Values estimated by a neural network for possibly hypothetical materials (not calculations).

## ordered Na₀.₅Li₀.₅Cl in P3m1, trigonal, (112̄0)-oriented surface
ML-r²SCAN results
ionization potential: 7.21 eV

## SrRhPdSn₂ in P4/nmm, tetragonal
ML-r²SCAN results
shear modulus: 28.3 GPa

## ZrMo₁₀O₁₅ in Cmce, orthorhombic
ML-r2SCAN+U results
formation energy: -1.93 eV per atom

## InAs₀.₅₆₂₅P₀.₄₃₇₅/In₀.₀₆₂₅Al₀.₃₇₅Ga₀.₅₆₂₅As heterojunction, strained to InP₀.₉₃₇₅Sb₀.₀₆₂₅ (001)
ML-HSE06 with spin–orbit coupling results
remark: this method failed a lab check
electron barrier from the first layer into the second: 0.46 eV

## Mg₃Sb₂Se₆ in C2/m, monoclinic, Mg-on-Se antisite
ML-r2SCAN with HSE06 band edges results
remark: further charges may be stable
transition level above valence band (0/-1): 0.87 eV

## CaSn₃TeO₈ in P1̄, triclinic, Ca–Te antisite pair, charge: 0
ML-r²SCAN results
energy to exchange two nearby atoms: 1.11 eV

## Be₆Hg₂Se₃S₄O in P2₁2₁2₁, orthorhombic
ML-r2SCAN+rVV10 results
estimated band gap: 2.23 eV

## Hf₃Si₂ in P4/mbm, tetragonal, neutral Si vacancy, μ_Si at the Si-rich limit
ML-r²SCAN results
formation energy: 3.55 eV

## In2Si2O7 in C2/m, (110) surface
ML-r²SCAN results
ionization potential: 7.65 eV

## Sr3Y2As5Pt5 in C2/m, As and Pt on each other's sites, charge: 0
ML-r²SCAN results
energy to exchange two nearby atoms: 1.19 eV

## CaCo₃BO₇ in C2, monoclinic
ML-HSE results
formation energy: -1.82 eV per atom

## AgNbWO₆ in P3̄1c, trigonal
ML-r²SCAN results
hole mass: 1.23 m_e

## Mg₃Al₂Zn₄Pt₆Au₃ in P6̄2m, hexagonal
ML-r²SCAN results
estimated band gap: 0.00 eV

## Ba₆SrCaGe₂N₈ in Fdd2, orthorhombic
ML-r²SCAN results
static dielectric constant: 27.5

## Sc2RuCu in P63
ML-r²SCAN results
bulk modulus: 116 GPa

## F4̄3m InP(110) with a F4̄3m GaP(110) overlayer
ML-r2SCAN+rVV10 with HSE06 band edges results
valence offset (film less substrate): 0.04 eV

## Hf₆NiSb₂ in P6̄2m, hexagonal, (213̄1)-oriented surface
ML-r2SCAN+rVV10 results
surface energy: 2.09 J/m²

## ML ZrS₂ on a NiSi₂(111) electrode
ML-r2SCAN+rVV10 with HSE06 band edges results
remark: this method failed a lab check
electron barrier: 0.41 eV

## InAs/In0.8125Ga0.1875As0.6875Sb0.3125 on AlAs0.6875Sb0.3125(001)
ML-HSE06 with spin–orbit coupling results
remark: this method failed a lab check
hole barrier from the first layer into the second: -0.37 eV

## a-AlSiOxNy (Al:Si = 60:40, O:N = 95:5)
an ML model of a learned potential results
density: 2.64 g/cm³

## Zr₁₆Zn₂In₆N₁₉ in P1̄, triclinic, (101)-oriented surface
ML-RPBE results
adsorption energy of O by RPBE: -1.06 eV

## Co₄₈Cu₁₃In₃₉ amorphous alloy
ML-r²SCAN results
remark: a learned potential made the glass
formation energy: 0.24 eV/atom

## Cs3BSe3 in R-3c, B and Se on each other's sites, charge: 0
ML-r²SCAN results
energy to exchange two nearby atoms: 5.32 eV

## Sc₃Pt₂Ga₄ in C2/m, monoclinic
ML-r²SCAN results
bulk modulus: 116 GPa